Within ML-r2SCAN+rVV10, the Th5CoSb3(11-22) surface (space group P63/mcm, no. 193) is found to have a work function φ of 3.43 eV.

Within ML-DFT (r2SCAN), the Nb2SiO5(01-1) surface (space group P-1, no. 2) is found to have an ionization potential of 4.65 eV.

Within ML-r2SCAN+rVV10 with HSE06 band edges, single-layer α-In2Se3 (octahedral In down) in contact with ZrSiS (remark: this method failed a lab check) is found to have an electron injection barrier of -0.18 eV.

Ga2Te (space group P-3m1, no. 164) was studied in ML-r2SCAN+rVV10, where its G equals 23.8 GPa.

the NbGaSeCl6(311) surface (space group Aem2, no. 39) was studied in ML-DFT (r2SCAN), where its ionization potential equals 7.11 eV.

K2Lu2SnO6 (space group C2/m) was studied in ML-hybrid DFT (HSE06), where its estimated E_gap equals 4.88 eV.

MnPd6Bi (space group Fm-3m, no. 225) was studied in ML-r2SCANh, where its estimated E_gap equals 0.00 eV.

Within ML-hybrid DFT (HSE06), Mg3Be2ZnGeSe7 (space group Pc) is found to have an estimated E_gap of 2.30 eV.

H_Sb in BiSbO4(OH)2 (space group P1, no. 1) was studied in ML-hybrid DFT (HSE06) (remark: further charges may be stable), where its ε(0/-) − E_v equals 1.44 eV.

Within ML-DFT (r2SCAN), Ir2InSn2 (space group Pmmn) is found to have an estimated E_gap of 0.00 eV.

Within ML-r2SCAN+rVV10, Al24Nb32Te44 glass (remark: a learned potential made the glass) is found to have a per-atom formation energy of -0.27 eV atom⁻¹.

Within ML-DFT (r2SCAN), TiZn3 on top of Si(001) is found to have an interfacial energy γ of 0.66 J m⁻².

NbGa (space group P2/m, no. 10) was studied in ML-DFT (r2SCAN), where its formation energy equals -0.35 eV atom⁻¹.

Within ML-r2SCAN+rVV10 with HSE06 band edges, I41/amd Mo2N(001) on I-42m Cu2CdGeTe4(001) (remark: this method failed a lab check) is found to have an electron injection barrier of 0.23 eV.

Fe_Mg in Li2MgSi (space group P-43m, no. 215) was studied in ML-hybrid DFT (HSE06) (remark: further charges may be stable), where its ε(+/0) − E_v equals 0.07 eV.

Within ML-GW (G0W0 from r2SCAN), RaIn4Te7 (space group Pc, no. 7) is found to have an estimated E_gap of 2.00 eV.

the Ta5Nb6W(011) surface (space group Immm, no. 71) was studied in ML-DFT-PBEsol, where its work function φ equals 3.90 eV.

Within ML-r2SCAN with HSE06 band edges, Hf2Pd on top of c-BN(110) (remark: this method failed a lab check) is found to have an electron injection barrier of 3.21 eV.

amorphous B49Hf37Si14 oxide was studied in ML-r2SCAN+rVV10 (remark: a learned potential made the glass), where its per-atom formation energy equals -3.05 eV atom⁻¹.

Within ML-r2SCAN+rVV10, Ti5Si2Sb2 (space group Cmce, no. 64) is found to have a plasma energy ħω_p of 1.78 eV.

Within ML-DFT (r2SCAN), Ba3Ta2In2PbS12 (space group Pm-3m) is found to have a G of 39.5 GPa.

Within ML-DFT (r2SCAN), Er3Cr2Co2Si6 (space group Cmme, no. 67) is found to have a formation energy of -0.64 eV atom⁻¹.

Within ML-r2SCAN+rVV10, CdIn8Sn3Te16 (space group I-42m, no. 121) (remark: without LO-TO splitting) is found to have a highest phonon wavenumber at q = 0 (without LO–TO splitting) of 182 cm⁻¹.

Within ML-HSE06 + SOC, the interface of ZnCdSe (18.75% Zn) with In0.5Al0.5As0.875Sb0.125, strained to InP (001) (remark: this method failed a lab check) is found to have a conduction band offset (In0.5Al0.5As0.875Sb0.125 relative to Zn0.1875Cd0.8125Se) of 0.51 eV.